Estimates, from a fitted model

# ML-estimated melting temperature [K]; ML-estimated enthalpy of formation ΔH_f [eV/atom]; ML-estimated shear modulus [GPa]; ML-estimated bulk modulus [GPa]; ML-estimated characteristic Debye temperature [K]
EuIn, 1235 -0.58 20 33.8 172
K0.2Cs0.8Cl (Fm-3m), 909 -2.28 8 16.9 154
Cs2Se, 919 -1.32 5.8 13.8 114
Ba₂AlSbTe₅, 1120 -1.11 16 30.3 165
HgTiS₃, 1105 -0.93 21 43.8 218
Er₂Sr₃Si₅, 1687 -0.63 45 63 333
AgRhSnS₄, 1224 -0.50 26 83 245
GaAg(IS₃)₂, 642 -0.29 9 16.5 165
LaZnGa, 1341 -0.55 40 63 296
Fe₅In, 1459 0.04 60 129 351
K₂NdBr₅, 859 -2.16 9 17.0 155
NdMnS₃, 1595 -1.67 37 76 309
CsInH8N4, 656 -0.27 14 24.2 292
Mg₂Zn, 826 -0.09 25 45.8 355
DyI₂, 1116 -1.47 11 21.1 133
Ba₅Zr₃F₂₂, 1152 -4.15 25 51 290
Rb₃SmCl₆ (Fm3̄m), 1073 -2.41 7.5 15.7 159
TaGaBr₈, 494 -1.02 5.9 10.3 117
Bi₀.₉₃Sb₀.₀₇, 552 0.01 13 34.6 121
LiHfSn, 1575 -0.47 52 85 292
Cu0.8Cd0.2Ba2F6, 1274 -3.44 24 56 273
H₁₀B₁₈O₂, 693 -0.35 18 21.5 528
ScGa₂F₉, 1122 -3.41 38 30.5 421
lead tetrabromide (PbBr₄), 394 -0.56 4.9 11.3 102
CuAs (P63/mmc), 835 -0.03 28 83 256